Surrogate-model predictions

ML-predicted HSE06 hybrid DFT gives the As-S pair (As_Si–S_C) in 4H-SiC in #186 a binding energy (positive if they attract) (As_Si(+1) + S_C(0) → As_Si–S_C(+1)) of 1.05 eV. ML-predicted HSE06 hybrid DFT gives the Na-Sn pair (Na_Zr–Sn_Zr) in m-ZrO₂ a binding energy (positive if they attract) (Na_Zr(-3) + Sn_Zr(0) → Na_Zr–Sn_Zr(-3)) of 0.2 eV. ML-predicted HSE06 hybrid DFT predicts that the N-W pair (N_O–W_Sn) in rutile SnO₂ in #136 (remark: shallow levels aren't counted) has a transition level below conduction band (+1/0) of 0.02 eV. ML-estimated HSE06 hybrid DFT predicts that the Ba-Fe pair (Ba_Hf–Feᵢ) in baddeleyite-type HfO₂ has a binding energy (positive if they attract) (Ba_Hf(-2) + Fe_i(+2) → Ba_Hf–Fe_i(0)) of 1.51 eV.